Surrogate-model predictions

With ML-r2SCAN+rVV10, we obtain for hexagonal Nb$_3$Se$_4$(11$\bar{2}$0) deposited on orthorhombic Co$_2$Si(100) an ideal work of separation of 2.29 J/m^2.
Calculations on monoclinic Sr$_2$B$_2$O$_5$(101) deposited on orthorhombic Gd$_3$GaO$_6$(110) with ML-r2SCAN+rVV10 yield an ideal work of separation of 1.51 J/m^2.
Calculations on trigonal Ag$_2$F(01$\bar{1}$1) deposited on cubic BP(110) with ML-r2SCAN+rVV10 (remark: this method failed a lab check: work of separation) yield an ideal work of separation of 1.66 J/m^2.
Calculations on tetragonal LaOBr(001) deposited on rock-salt KF(100) with ML-r2SCAN+rVV10 yield an ideal work of separation of 0.15 J/m^2.
Calculations on a film of Ca(001) on Ta-terminated Ta$_2$N(0001) with ML-r2SCAN+rVV10 (remark: this method has passed no lab check, and failed one on pairs that react) yield an ideal work of separation of 2.35 J/m^2.
Calculations on fcc Ni(111) deposited on β-Mo$_2$N(101) with ML-r2SCAN+rVV10 yield an ideal work of separation of 4.52 J/m^2.
With ML-r2SCAN+rVV10, we obtain for cubic TiPtGe(100) deposited on cubic GeTe(100) an ideal work of separation of 1.89 J/m^2.
With ML-r2SCAN+rVV10, we obtain for I-42m Cu2CdSnS4(001) on F-43m AlAs(100) an ideal work of separation of 1.07 J/m^2.
With ML-r2SCAN+rVV10, we obtain for tetragonal TiGa$_3$(112) deposited on perovskite GdScO$_3$(100) (remark: this method failed a lab check: work of separation) an ideal work of separation of 1.57 J/m^2.
Calculations on orthorhombic MgSiN$_2$(010) deposited on tetragonal TmOI(001) with ML-r2SCAN+rVV10 yield an ideal work of separation of 0.27 J/m^2.
With ML-r2SCAN+rVV10, we obtain for bcc Cr(111) deposited on hexagonal NiAs(10$\bar{1}$1) an ideal work of separation of 4.04 J/m^2.
Calculations on bcc Na(110) deposited on hexagonal LaGa$_2$(0001) with ML-r2SCAN+rVV10 yield an ideal work of separation of 1.37 J/m^2.
Calculations on P63/mmc Cd(10-10) on P4/mmm NbIr(101) with ML-r2SCAN+rVV10 yield an ideal work of separation of 2.51 J/m^2.
Calculations on cubic LaMg(110) deposited on pyrochlore La$_2$Zr$_2$O$_7$(110) with ML-r2SCAN+rVV10 (remark: this method failed a lab check: work of separation) yield an ideal work of separation of 1.2 J/m^2.
Calculations on Al(001) on MgCO3(10−14) (calcite structure) with ML-r2SCAN+rVV10 (remark: this method failed a lab check: a work of adhesion's change between two substrates) yield an ideal work of separation of 0.34 J/m^2.
With ML-r2SCAN+rVV10, we obtain for WC-type MoP(10$\bar{1}$1) deposited on hexagonal WSe$_2$(0001) (remark: this method failed a lab check: work of separation) an ideal work of separation of 0.84 J/m^2.
With ML-r2SCAN+rVV10, we obtain for hexagonal Mg(10$\bar{1}$0) deposited on orthorhombic CuTe(001) an ideal work of separation of 0.7 J/m^2.
With ML-r2SCAN+rVV10, we obtain for tetragonal Ti$_5$Se$_4$(110) deposited on grossite CaAl$_4$O$_7$(100) (remark: this method failed a lab check: work of separation) an ideal work of separation of 0.7 J/m^2.
With ML-r2SCAN+rVV10, we obtain for a film of Y(0001) on WSi$_2$(110) (remark: this method has passed no lab check, and failed one on pairs that react) an ideal work of separation of 3.27 J/m^2.
With ML-r2SCAN+rVV10, we obtain for cubic TiRu(100) deposited on rhombohedral Ni$_3$S$_2$(21$\bar{3}$1) an ideal work of separation of 3.75 J/m^2.
Calculations on a film of Pt$_3$Sn(111) on polar orthorhombic hafnia-type ZrO$_2$(210) with ML-r2SCAN+rVV10 (remark: this method failed a lab check: a work of adhesion's change between two substrates) yield an ideal work of separation of 1.21 J/m^2.
With ML-r2SCAN+rVV10, we obtain for orthorhombic Ru$_2$Si(100) deposited on orthorhombic K$_2$Se$_3$(010) (remark: this method failed a lab check: work of separation) an ideal work of separation of 2.84 J/m^2.
With ML-r2SCAN+rVV10, we obtain for I4/mcm Hf2Ge(101) on P63/mmc La(0001) an ideal work of separation of 2.51 J/m^2.
Calculations on P4/mmm FePt(101) on R-3m CaCN2(01-12) with ML-r2SCAN+rVV10 (remark: this method failed a lab check: work of separation) yield an ideal work of separation of 0.7 J/m^2.
Calculations on a film of Ag(001) on Mo-terminated Mo$_3$Si(110) with ML-r2SCAN+rVV10 (remark: this method has passed no lab check, and failed one on pairs that react) yield an ideal work of separation of 2.63 J/m^2.
Calculations on rhombohedral NaNO$_3$(0001) deposited on cubic Rb$_2$Se(111) with ML-r2SCAN+rVV10 yield an ideal work of separation of 0.25 J/m^2.
With ML-r2SCAN+rVV10, we obtain for a film of Re(0001) on rock salt-type TaN(110) (remark: this method has passed no lab check, and failed one on pairs that react) an ideal work of separation of 4.84 J/m^2.
With ML-r2SCAN+rVV10, we obtain for L10 NbIr(101) deposited on cubic CdTe(100) (remark: this method failed a lab check: work of separation) an ideal work of separation of 1.58 J/m^2.
With ML-r2SCAN+rVV10, we obtain for cubic Cu$_3$Au(111) deposited on orthorhombic TiGe$_2$(010) an ideal work of separation of 2.33 J/m^2.
Calculations on I41/amd Mo2N(100) on I-42d MgGeP2(001) with ML-r2SCAN+rVV10 (remark: this method failed a lab check: work of separation) yield an ideal work of separation of 2.5 J/m^2.
With ML-r2SCAN+rVV10, we obtain for β′-NbRu(101) deposited on hexagonal WC(10$\bar{1}$0) an ideal work of separation of 5.23 J/m^2.
With ML-r2SCAN+rVV10, we obtain for a film of Ga(010) on Ni$_2$B(112) (remark: this method has passed no lab check, and failed one on pairs that react) an ideal work of separation of 3.22 J/m^2.